Properties predicted by machine learning for possibly hypothetical materials (not calculations):

crystal, space group, case, method, remark, result
orthorhombic Ag₈Cs₄Pd₄Y₃, "Pnma, orthorhombic", (001) slab, ML-r²SCAN, -, specific surface energy 0.07 J/m^2
CuAlS₂(110) (I4̄2d) on Si(100) (Fd3̄m), -, -, ML-r2SCAN+rVV10 with HSE06 band edges, -, VBO (CuAlS₂ relative to Si) -1.09 eV
"PbHfO₃/KNbO₃ heterostructure, coherently strained to (001)-oriented GdScO₃", -, -, an ML model of a dielectric-dependent hybrid with spin–orbit coupling, this method failed a lab check, VBO (PbHfO₃ relative to KNbO₃) 0.81 eV
"a-SiO₂/(In,Lu)O_x/a-HfO₂ (In:Lu = 50:50 in the interlayer)", -, -, ML-r²SCAN, a learned potential made the glass; this method failed a lab check; the HfO2 is largely crystalline, V_t shift -0.171 V
tetragonal AgGaSe₄Zn₂, "I4̄2m, tetragonal", "(101) slab, from the bulk band edges", ML-r²SCAN, -, ionization potential 5.69 eV
monoclinic BCa₆Pd₁₁Rh₁₈Si₄, "Pm, monoclinic", -, ML-r²SCAN, -, heat of formation -0.52 eV/atom
P-3m1 La2O3(01-11) on P31c Si3N4(10-10), -, -, ML-r2SCAN+rVV10, this method failed a lab check, interface separation energy 2.57 J/m^2
monazite-type lanthanum vanadate, -, H in an interstitial position, ML-HSE, further charges may be stable, (0/+1) thermodynamic transition level above the valence band edge 3.42 eV